Estimated by a model fitted to DFT

Compound & Method & Remark & Work of separation [J/m^2] \\
\hline
Fm$\bar{3}$m ScSb(100)/Fd$\bar{3}$m ScNi$_{2}$(100) & ML-estimated r²SCAN+rVV10 & - & 2.2 \\
Pm$\bar{3}$m LaMg(100)/P2$_{1}$3 RuSi(110) & ML-estimated r²SCAN+rVV10 & this method failed a lab check: work of separation & 3.14 \\
P4/mmm MnPt(101)/I4/mmm Sr$_{2}$ZnN$_{2}$(001) & ML-estimated r²SCAN+rVV10 & this method failed a lab check: work of separation & 1.22 \\
Na(110)/C49-type TiSi$_{2}$(001) stack & ML-estimated r²SCAN+rVV10 & this method has passed no lab check, and failed one on pairs that react & 1.03 \\
R$\bar{3}$m Ca$_{2}$Pt$_{3}$O$_{8}$(0001)/P$\bar{3}$m1 SnS$_{2}$(0001) & ML-estimated r²SCAN+rVV10 & - & 0.47 \\
F$\bar{4}$3m GaAs(110)/Fd$\bar{3}$m Lu$_{2}$Ti$_{2}$O$_{7}$(110) & ML-estimated r²SCAN+rVV10 & - & 0.49 \\
Im-3m Cr(100) on Fm-3m Ir2P(110) & ML-estimated r²SCAN+rVV10 & - & 4.03 \\
Fm$\bar{3}$m Co$_{2}$MnGa(110)/P$\bar{3}$m1 MgI$_{2}$(01$\bar{1}$1) & ML-estimated r²SCAN+rVV10 & this method failed a lab check: work of separation & 0.67 \\
R$\bar{3}$m CaCN$_{2}$(01$\bar{1}$2)/Pmmm KAuO$_{2}$(011) & ML-estimated r²SCAN+rVV10 & - & 0.54 \\
Fm$\bar{3}$m Co$_{2}$FeSi(100)/C2/m Al$_{2}$O$_{3}$(100) & ML-estimated r²SCAN+rVV10 & this method failed a lab check: work of separation & 1.09 \\
Pm$\bar{3}$m NdHg(100)/Fd$\bar{3}$m LaRh$_{2}$(100) & ML-estimated r²SCAN+rVV10 & - & 3.52 \\
Fm$\bar{3}$m Cu(111)/Imma Ca$_{3}$GeO(011) & ML-estimated r²SCAN+rVV10 & this method failed a lab check: work of separation & 2.16 \\